| crystal | method | remark | electron barrier [eV] |
|---|---|---|---|
| amorphous In0.5Ba0.5O1.71N0.19 on 4H-SiC | ML-r²SCAN with hybrid band edges | a learned potential made the glass; this method failed a lab check | -1.16 |
| amorphous Y0.9Si0.1S1.55 on GaN | ML-r²SCAN with hybrid band edges | a learned potential made the glass; this method failed a lab check | 1.14 |
| amorphous Hf2Y2O7 on GaSb | ML-r²SCAN with hybrid band edges | a learned potential made the glass; this method failed a lab check | 2.31 |
| amorphous Ti0.9Zr0.1O1.71N0.19 on 3C-SiC | ML-r²SCAN with hybrid band edges | a learned potential made the glass; this method failed a lab check | 0.60 |
| amorphous Zr0.6Sc0.4O1.8 on GaN | ML-r²SCAN with hybrid band edges | a learned potential made the glass; this method failed a lab check | 1.47 |
| amorphous Ti0.8Hf0.2O2 on InAs | ML-r²SCAN with hybrid band edges | a learned potential made the glass; this method failed a lab check | 2.10 |
| amorphous Si0.6Ba0.4O1.6 on monolayer WSe2 | ML-r²SCAN with hybrid band edges | a learned potential made the glass; this method failed a lab check | 2.59 |
| amorphous Nd0.9In0.1O1.5 on InP | ML-r²SCAN with hybrid band edges | a learned potential made the glass; this method failed a lab check; 4f levels left out | 1.93 |